compound & space group & theory & result \\
\hline
KMnSn$_{3}$O$_{8}$ & Cm & ML-r2SCAN+U & distance to the next conduction band of its spin 1.54 eV \\
FeCu$_{7}$Y$_{24}$O$_{48}$ & P$\bar{1}$ & ML-r2SCAN+U & minimum lattice thermal conductivity 1.41 W/(m K) \\